Predictions of a model fitted to DFT (not first-principles results):

ML-r2SCAN predicts that a crystalline Ni3Ru/a-Al2O3 gate stack, interfacial oxygen 7 nm⁻² (remark: a learned potential made the glass) has a unrelaxed work of separation of 1.66 J/m².

ML-r2SCAN gives a Mo3Ga/a-Al2O3 gate stack (remark: a learned potential made the glass) a unrelaxed work of separation of 1.23 J/m².

ML-r2SCAN gives a crystalline Hf3Al/a-Al2O3 gate stack, interfacial oxygen 4.5 nm⁻² (remark: a learned potential made the glass) a unrelaxed work of separation of 2.83 J/m².

ML-r2SCAN predicts that crystalline Zr3AlC4 on amorphous HfO2 (remark: a learned potential made the glass) has a unrelaxed work of separation of 3.14 J/m².

ML-r2SCAN predicts that an Ag3Al/a-HfO2 gate stack (remark: a learned potential made the glass) has a unrelaxed work of separation of 1.17 J/m².

ML-r2SCAN gives a Mo/a-ZrO2 gate stack (remark: a learned potential made the glass) a unrelaxed work of separation of 2.84 J/m².

ML-r2SCAN gives crystalline Zr3WC4 on amorphous HfSiO4 with 2 O/nm² between them (remark: a learned potential made the glass) a unrelaxed work of separation of 2.16 J/m².

ML-r2SCAN predicts that largely disordered AgZr on amorphous HfSiO4 (remark: a learned potential made the glass) has a unrelaxed work of separation of 2.14 J/m².

ML-r2SCAN gives a Ni3Pt/a-Al2O3 gate stack (remark: a learned potential made the glass) a unrelaxed work of separation of 1.54 J/m².

ML-r2SCAN gives a crystalline CdC/a-Al2O3 gate stack (remark: a learned potential made the glass) a unrelaxed work of separation of 1.08 J/m².

ML-r2SCAN gives a SbNi/a-Al2O3 gate stack (remark: a learned potential made the glass) a unrelaxed work of separation of 0.14 J/m².

ML-r2SCAN gives largely disordered HfPt on amorphous HfSiO4 (remark: a learned potential made the glass) a unrelaxed work of separation of 3.01 J/m².

ML-r2SCAN gives a crystalline Ag3Ni/a-HfSiO4 gate stack, interfacial oxygen 7 nm⁻² (remark: a learned potential made the glass) a unrelaxed work of separation of 1.88 J/m².

ML-r2SCAN gives a ZrIr/a-HfSiO4 gate stack (remark: a learned potential made the glass) a unrelaxed work of separation of 2.34 J/m².

ML-r2SCAN gives a Sc3In/a-HfO2 gate stack (remark: a learned potential made the glass) a unrelaxed work of separation of 3.67 J/m².

ML-r2SCAN gives an IrRu/a-Al2O3 gate stack, interfacial oxygen 4.5 nm⁻² (remark: a learned potential made the glass) a unrelaxed work of separation of 1.68 J/m².

ML-r2SCAN gives a crystalline HfBeC2/a-ZrO2 gate stack, interfacial oxygen 7 nm⁻² (remark: a learned potential made the glass) a unrelaxed work of separation of 3.12 J/m².

ML-r2SCAN gives TcMn on amorphous ZrO2 with 4.5 O/nm² between them (remark: a learned potential made the glass) a unrelaxed work of separation of 2.92 J/m².

ML-r2SCAN predicts that a crystalline Cd3AlC4/a-HfSiO4 gate stack (remark: a learned potential made the glass) has a unrelaxed work of separation of 1.15 J/m².

ML-r2SCAN predicts that a ZrSi/a-SiO2 gate stack (remark: a learned potential made the glass) has a unrelaxed work of separation of 1.34 J/m².

ML-r2SCAN gives a crystalline TaVC2/a-HfO2 gate stack (remark: a learned potential made the glass) a unrelaxed work of separation of 1.66 J/m².

ML-r2SCAN predicts that MoAg on amorphous ZrO2 (remark: a learned potential made the glass) has a unrelaxed work of separation of 0.85 J/m².

ML-r2SCAN predicts that crystalline MoW on amorphous HfO2 with 4.5 O/nm² between them (remark: a learned potential made the glass) has a unrelaxed work of separation of 2.99 J/m².

ML-r2SCAN predicts that a largely disordered TcZr/a-Al2O3 gate stack (remark: a learned potential made the glass) has a unrelaxed work of separation of 3.83 J/m².

ML-r2SCAN gives IrMg on amorphous SiO2 (remark: a learned potential made the glass) a unrelaxed work of separation of 1.46 J/m².

ML-r2SCAN gives a largely disordered PtTa/a-ZrO2 gate stack, interfacial oxygen 7 nm⁻² (remark: a learned potential made the glass) a unrelaxed work of separation of 3.40 J/m².

ML-r2SCAN predicts that a CoSr/a-HfO2 gate stack (remark: a learned potential made the glass) has a unrelaxed work of separation of 2.34 J/m².

ML-r2SCAN gives a largely disordered TiZr/a-Al2O3 gate stack (remark: a learned potential made the glass) a unrelaxed work of separation of 4.36 J/m².

ML-r2SCAN gives a crystalline VWC2/a-ZrO2 gate stack (remark: a learned potential made the glass) a unrelaxed work of separation of 1.43 J/m².

ML-r2SCAN gives a crystalline HfVN2/a-SiO2 gate stack (remark: a learned potential made the glass) a unrelaxed work of separation of 1.20 J/m².

ML-r2SCAN gives a crystalline Zr3NbN4/a-HfSiO4 gate stack (remark: a learned potential made the glass) a unrelaxed work of separation of 1.37 J/m².

ML-r2SCAN gives V3Ba on amorphous SiO2 (remark: a learned potential made the glass) a unrelaxed work of separation of 2.18 J/m².